Estimated by a model fitted to DFT

## F-43m InAs(110) on R-3m RbLuO2(10-14)
surrogate r2SCAN+rVV10 results
interfacial work of separation: 0.5 J/m²

## Pmmn RuB2(100) on P63/mmc WS2(0001)
surrogate r2SCAN+rVV10 results
remark: this method failed a lab check: work of separation
interfacial work of separation: 0.7 J/m²